Estimated by a model fitted to DFT

Within estimated HSE, a C dopant on an Al site adjacent to a Si dopant on an Al site in aluminum nitride is found to have a complex binding energy (Fermi level at the conduction band minimum, > 0 is attractive) of 2.33 eV. Vanadium hopping between interstitial positions in gallium phosphide (q=+2) was studied in ML-r²SCAN, where its migration barrier equals 1.48 eV.